Machine-learning estimates, not calculations

P63/mmc Zr(0001) on Fm-3m LaTe(100) | ML-estimated r2SCAN+rVV10 | ideal work of separation (W_sep) 1.75 J m-2
Rh (001)/LaScO₃ (010) interface | ML-estimated r2SCAN+rVV10 (remark: this method failed a lab check: a work of adhesion's change between two substrates) | separation work 1.69 J m-2
film of ZrTe₂ (0001) on PtIn₂ (111) | ML-estimated r2SCAN+rVV10 | ideal work of separation (W_sep) 0.61 J m-2
Fm-3m Ir2P(111) on P6/mmm YCu5(10-10) | ML-estimated r2SCAN+rVV10 | ideal work of separation (W_sep) 3.5 J m-2
film of TiGe₂ (001) on Au (100) | ML-estimated r2SCAN+rVV10 | ideal work of separation (W_sep) 2.34 J m-2
film of TmTl (110) on AlTi₄N₃ (0001) | ML-estimated r2SCAN+rVV10 | ideal work of separation (W_sep) 3.11 J m-2
film of Ta₂Si (112) on SnSe₂ (0001) | ML-estimated r2SCAN+rVV10 (remark: this method failed a lab check: work of separation) | ideal work of separation (W_sep) 2.99 J m-2
film of NdGa₂ (101̄2) on ferroelectric orthorhombic ZrO₂ (110) | ML-estimated r2SCAN+rVV10 (remark: this method failed a lab check: work of separation) | ideal work of separation (W_sep) 1.83 J m-2
film of GaAs (110) on Sc₂Te₃ (001) | ML-estimated r2SCAN+rVV10 | ideal work of separation (W_sep) 1 J m-2
film of NaF (100) on Ga₃PO₇ (112̄0) | ML-estimated r2SCAN+rVV10 | ideal work of separation (W_sep) 1 J m-2
Zn (0001)/TiSi-terminated Ti₅Si₃ (0001) interface | ML-estimated r2SCAN+rVV10 (remark: this method has passed no lab check, and failed one on pairs that react) | separation work 2.23 J m-2
film of BaNbO₃ (100) on VN (100) | ML-estimated r2SCAN+rVV10 | ideal work of separation (W_sep) 2.83 J m-2
P42/nmc ZrO2(100) on Fm-3m SrS(100) | ML-estimated r2SCAN+rVV10 | ideal work of separation (W_sep) 0.69 J m-2
film of Mg₂Ge (111) on NaF (100) | ML-estimated r2SCAN+rVV10 | ideal work of separation (W_sep) 0.52 J m-2
film of Cr₂O₃ (011̄2) on cubic CuI (110) | ML-estimated r2SCAN+rVV10 | ideal work of separation (W_sep) 0.45 J m-2
film of NiGe (001) on Nb (110) | ML-estimated r2SCAN+rVV10 | ideal work of separation (W_sep) 3.6 J m-2
film of Mo₂C (111) on NbPd₃ (101) | ML-estimated r2SCAN+rVV10 | ideal work of separation (W_sep) 4.9 J m-2
film of Te₂O₅ (100) on Li₂Te (111) | ML-estimated r2SCAN+rVV10 | ideal work of separation (W_sep) 1.56 J m-2
film of Ir (100) on Te (101̄0) | ML-estimated r2SCAN+rVV10 (remark: this method failed a lab check: work of separation) | ideal work of separation (W_sep) 2.85 J m-2
film of AgScO₂ (0001) on ScCl₃ (0001) | ML-estimated r2SCAN+rVV10 | ideal work of separation (W_sep) 0.48 J m-2
film of Ti₅Al₂C₃ (0001) on CaAl₄O₇ (100) | ML-estimated r2SCAN+rVV10 (remark: this method failed a lab check: work of separation) | ideal work of separation (W_sep) 2.27 J m-2
film of LaCuO₃ (112̄0) on ThNi₂ (101̄1) | ML-estimated r2SCAN+rVV10 | ideal work of separation (W_sep) 4.29 J m-2
P3112 V6C5(0001) on I4/mmm In(101) | ML-estimated r2SCAN+rVV10 | ideal work of separation (W_sep) 2.2 J m-2
film of NaNO₃ (0001) on ZnSiO₃ (100) | ML-estimated r2SCAN+rVV10 | ideal work of separation (W_sep) 0.5 J m-2
film of Ta₂GaC (0001) on SrF₂ (111) | ML-estimated r2SCAN+rVV10 (remark: this method failed a lab check: work of separation) | ideal work of separation (W_sep) 0.61 J m-2
film of Au (100) on BaMgF₄ (010) | ML-estimated r2SCAN+rVV10 (remark: this method failed a lab check: work of separation) | ideal work of separation (W_sep) 0.44 J m-2
film of La₁₀Si₈O₃ (101̄0) on NbIr (100) | ML-estimated r2SCAN+rVV10 | ideal work of separation (W_sep) 3.49 J m-2
film of Na (110) on PbCl₂ (001) | ML-estimated r2SCAN+rVV10 (remark: this method failed a lab check: work of separation) | ideal work of separation (W_sep) 0.56 J m-2
film of BaHfN₂ (001) on Cu₂ZnGeTe₄ (100) | ML-estimated r2SCAN+rVV10 | ideal work of separation (W_sep) 0.54 J m-2
film of Hf₂S (0001) on BeF₂ (101̄0) | ML-estimated r2SCAN+rVV10 (remark: this method failed a lab check: work of separation) | ideal work of separation (W_sep) 1.3 J m-2
film of AgBr (100) on MgTa₂O₆ (100) | ML-estimated r2SCAN+rVV10 | ideal work of separation (W_sep) 0.43 J m-2
Fm-3m HoTe(100) on F-43m ZnS(100) | ML-estimated r2SCAN+rVV10 (remark: this method failed a lab check: work of separation) | ideal work of separation (W_sep) 0.93 J m-2